Neural-network predictions for real and hypothetical materials (not calculations):

Task: estimate the ML-r2SCAN result for Nb3W on amorphous HfO2 with 7 O/nm² between them (remark: a learned potential made the glass).
Answer: unrelaxed Wad 3.3 J m-2

Task: estimate the ML-r2SCAN result for crystalline AuPt on amorphous Al2O3 (remark: a learned potential made the glass).
Answer: unrelaxed Wad 0.8 J m-2